Surrogate-model predictions for real and hypothetical materials.

[ML-HSE06 with spin–orbit coupling] AlAsP (75% P)–AlGaAs (43.75% Al) heterointerface grown on In0.125Al0.875As(110) (remark: this method failed a lab check): valence band discontinuity ΔEv (positive if higher in the first layer) = -0.54 eV
[ML-r²SCAN] V7W2Mo2 [C2/m], (10-1) surface: electron work function = 3.98 eV
[ML-r²SCAN] orthorhombic RbIrO3 [Pnma, no. 62]: formation energy per atom = -1.14 eV atom⁻¹
[ML-PBEsol] Mo2CdN [P63/mmc], (20-21) surface: specific surface energy = 1.73 J m-2